Machine-learning estimates for possibly hypothetical materials (not calculations)

Within ML-r2SCAN, MgHfTa2O8 (#15) (remark: without LO-TO splitting) is found to have a highest Γ-point phonon frequency of 858 cm-1. Within ML-r2SCAN, TaNbO2F6 (#13) (remark: without LO-TO splitting) is found to have a highest Γ-point phonon frequency of 986 cm-1. Within ML-r2SCAN, HgBe4TeSe3 (#156) (remark: without LO-TO splitting) is found to have a highest Γ-point phonon frequency of 609 cm-1. Within ML-r2SCAN+rVV10, ordered MgTe0.25S0.75 (#4) (remark: without LO-TO splitting) is found to have a highest Γ-point phonon frequency of 365 cm-1. Cd2(SeO4)(OH)2 (#15) was studied in ML-r2SCAN (remark: without LO-TO splitting), where its highest Γ-point phonon frequency equals 3597 cm-1. Ca3Te2S (#71) was studied in ML-r2SCAN+rVV10 (remark: without LO-TO splitting), where its highest Γ-point phonon frequency equals 241 cm-1. CaW2O7 (#4) was studied in ML-r2SCAN (remark: without LO-TO splitting), where its highest Γ-point phonon frequency equals 1012 cm-1. CoRhSi4 (#166) was studied in ML-r2SCAN (remark: without LO-TO splitting), where its highest Γ-point phonon frequency equals 381 cm-1. Within ML-r2SCAN+rVV10, Na2CdSnO4 (#121) (remark: without LO-TO splitting) is found to have a highest Γ-point phonon frequency of 635 cm-1. Within ML-r2SCAN+rVV10, MgCd2Te3 (#9) (remark: without LO-TO splitting) is found to have a highest Γ-point phonon frequency of 252 cm-1. Be2ThGeN4 (#121) was studied in ML-r2SCAN (remark: without LO-TO splitting), where its highest Γ-point phonon frequency equals 785 cm-1. KLa5Ti5O18 (Imma) was studied in ML-r2SCAN (remark: without LO-TO splitting), where its highest Γ-point phonon frequency equals 839 cm-1. Within ML-r2SCAN+U, CaCu7O8 (#84) (remark: without LO-TO splitting) is found to have a highest Γ-point phonon frequency of 615 cm-1. Within ML-r2SCAN, O′3-Na3Ni2SbO6 (remark: without LO-TO splitting) is found to have a highest Γ-point phonon frequency of 591 cm-1. GdSbO3 (#8) was studied in ML-r2SCAN (remark: without LO-TO splitting), where its highest Γ-point phonon frequency equals 689 cm-1. Zn2TeO5 (#4) was studied in ML-r2SCAN (remark: without LO-TO splitting), where its highest Γ-point phonon frequency equals 781 cm-1. Within ML-r2SCAN, SrBiO2Cl (#63) (remark: without LO-TO splitting) is found to have a highest Γ-point phonon frequency of 570 cm-1. Within ML-r2SCAN, Ga7As3O18 (#1) (remark: without LO-TO splitting) is found to have a highest Γ-point phonon frequency of 905 cm-1. Lu3Ga3Se4S2 (C2/m) was studied in ML-r2SCAN (remark: without LO-TO splitting), where its highest Γ-point phonon frequency equals 286 cm-1. Within ML-r2SCAN+rVV10, C6H16BrN (P21) (remark: without LO-TO splitting) is found to have a highest Γ-point phonon frequency of 3407 cm-1. TmGaO3 (I4mm) was studied in ML-HSE06 (remark: without LO-TO splitting), where its highest Γ-point phonon frequency equals 711 cm-1. Within ML-r2SCAN+rVV10, FeAsI6O18 (#148) (remark: without LO-TO splitting) is found to have a highest Γ-point phonon frequency of 830 cm-1. SrPtH3 (#15) was studied in ML-r2SCAN (remark: without LO-TO splitting), where its highest Γ-point phonon frequency equals 2083 cm-1. Within ML-r2SCAN+rVV10, GeSb3Te3Se (#129) (remark: without LO-TO splitting) is found to have a highest Γ-point phonon frequency of 179 cm-1. Within ML-HSE06, LuNbO4 (#109) (remark: without LO-TO splitting) is found to have a highest Γ-point phonon frequency of 848 cm-1. Ga2Zr2O7 (P-1) was studied in ML-HSEsol (remark: without LO-TO splitting), where its highest Γ-point phonon frequency equals 820 cm-1. Within ML-r2SCAN, Y6NiGe2S14 (#143) (remark: without LO-TO splitting) is found to have a highest Γ-point phonon frequency of 433 cm-1. Within ML-r2SCAN+U, NiRe2O8 (#12) (remark: without LO-TO splitting) is found to have a highest Γ-point phonon frequency of 1042 cm-1. RbCu8Ag2I11 (#186) was studied in ML-r2SCAN+rVV10 (remark: without LO-TO splitting), where its highest Γ-point phonon frequency equals 185 cm-1. Within ML-r2SCAN, K3ZnH5 (#140) (remark: without LO-TO splitting) is found to have a highest Γ-point phonon frequency of 1593 cm-1. Within ML-r2SCAN, YCoSi3 (#107) (remark: without LO-TO splitting) is found to have a highest Γ-point phonon frequency of 412 cm-1. Ag2Ba2S (#12) was studied in ML-r2SCAN+rVV10 (remark: without LO-TO splitting), where its highest Γ-point phonon frequency equals 202 cm-1.